Neural-network predictions for known or invented materials

When Ca3Ni2Ge7 in Cmmm is calculated with ML-r²SCAN, the R at λ = 633 nm is 57.9 %.
We ran ML-r²SCAN on Sc₂ON in P2/m and found that its dip reflectivity R_dip is 1.0 %.
When Rh2ZrSn in I4/mmm is calculated with ML-r²SCAN, the imaginary part of the dielectric constant due to interband transitions at 5 eV is 12.6.
When Mg2PdZnGa in P21/m is calculated with ML-r²SCAN, the imaginary part of the dielectric constant due to interband transitions at 3 eV is 12.0.
When YZn₄Cu₆Sn₆ in C2 is calculated with ML-r²SCAN, the R at λ = 633 nm is 67.7 %.
We ran ML-r2SCAN+rVV10 shifted to the HSE06 gap on Na₂ZnPH in P2₁/m and found that its absorption threshold for vertical transitions at α = 10 μm⁻¹ is 3.12 eV.
When K₃ClBr₂ in P3̄m1 is calculated with ML-r2SCAN+rVV10 shifted to the HSE06 gap, the Abbe value is 42.9.
When HfCuMoAl in P2/m is calculated with ML-r²SCAN, the formation energy per atom including spin-orbit coupling is -0.25 eV/atom.
We ran ML-r²SCAN on ordered Cs₀.₇₅Rb₀.₂₅Ge₀.₂₅Si₀.₇₅ in P4̄3n and found that its lower limit of lattice thermal conductivity is 0.275 W/m-K.
When a neutral vacancy on the Ni sublattice in Ni₁₇Ge₉ in Cm is calculated with ML-r²SCAN, the total magnetic moment change ΔM upon vacancy formation is 0.002 Bohr magnetons.
When La₂SnTe₄ in C2/m is calculated with ML-r2SCAN+rVV10, the constant-volume specific heat capacity at 298 K is 0.190 J g⁻¹ K⁻¹.
When the (211) surface plane of AcCu₂ in Imma is calculated with ML-r²SCAN, the mean tensile surface stress (τ_11 + τ_22)/2 is 0.81 N/m.
We ran ML-r²SCAN on Pr₆Y₅Ga₉Ni₂Pt₆ in P1 and found that its maximum plasma energy ħω_p is 3.02 eV.
When Zr₂NbInC in P4/mmm is calculated with ML-r²SCAN, the first (lowest) plasmon energy is 16.2 eV.
When Y₂Pt₄Ga₃Ge in P4̄m2 is calculated with ML-r²SCAN, the visible transmittance T_vis at a film thickness of 10 nm is 32.7 %.
We ran ML-r2SCAN+rVV10 on PtSn2 in Cmcm and found that its width of the hyperbolic frequency range is 0.000 eV.